Ca6HfO8 [Fm-3m, no. 225], Ti_Ca
functional: an ML model of the study of a defect (r²SCAN, against HSE06's band edges)
remark: further charges may be stable
E_form (mid-gap Fermi level, growth conditions favoring the defect): -1.0 eV

Sr2ZnS3 [Pnma], Al on Zn's site, in the growth that favours it most
functional: ML-r²SCAN with HSE06 band edges
remark: further charges may be stable
E_form (E_F at midgap): -0.4 eV

CdMg2S3 [Cc, no. 9], Cd_Mg, under the most favorable growth conditions for the defect
functional: ML-r²SCAN with HSE06 band edges
remark: further charges may be stable
E_form (E_F at midgap): 0.0 eV

CdBe2Se3 [Fdd2, no. 43], Li_Cd
functional: an ML model of the study of a defect (r²SCAN, against HSE06's band edges, with one trapped carrier's self-interaction removed)
remark: further charges may be stable
E_form (mid-gap Fermi level, growth conditions favoring the defect): -0.5 eV

LiCrTiO4 [Imma], Li on Ti's site, in the growth that favours it most
functional: ML-r²SCAN with HSE06 band edges
remark: further charges may be stable
E_form (E_F at midgap): 1.8 eV

WS(P2S7) [Fmmm, no. 69], vanadium at the W position, under the most favorable growth conditions for the defect
functional: ML-r²SCAN+rVV10 with HSE06 band edges
remark: further charges may be stable
E_form (E_F at midgap): 0.4 eV

Ba3TiS5 [I4/mcm, no. 140], Nb_Ti, under the most favorable growth conditions for the defect
functional: ML-r²SCAN+rVV10 with HSE06 band edges
remark: further charges may be stable
E_form (E_F at midgap): 0.3 eV

barium germanate [C2/c, no. 15], C_O, under the most favorable growth conditions for the defect
functional: ML-r²SCAN with HSE06 band edges
remark: further charges may be stable
E_form (E_F at midgap): 4.2 eV

MgGaAlSnN4 [P-421c, no. 114], Ga_i, under the most favorable growth conditions for the defect
functional: ML-r²SCAN with HSE06 band edges
remark: further charges may be stable
E_form (E_F at midgap): 4.7 eV

LaNdGa2O6 [P21/m, no. 11], V_Nd, under the most favorable growth conditions for the defect
functional: ML-r²SCAN with HSE06 band edges
remark: further charges may be stable
E_form (E_F at midgap): 1.0 eV

CuVO3 [R-3, no. 148], Sn_V
functional: an ML model of the study of a defect (r²SCAN, against HSE06's band edges)
remark: further charges may be stable
E_form (mid-gap Fermi level, growth conditions favoring the defect): 1.6 eV

lanthanum tantalum oxynitride [Imma, no. 74], V_O, under the most favorable growth conditions for the defect
functional: ML-r²SCAN with HSE06 band edges
remark: further charges may be stable
E_form (E_F at midgap): -0.5 eV